compound & space group & theory & predicted band gap [eV] \\
\hline
monoclinic Ta4Cd3Ge7H6O26 & #14 & ML-HSE & 4.09 \\
triclinic MgAlCu2SnTe4S & #2 & ML-HSE06 with spin-orbit coupling & 0.34 \\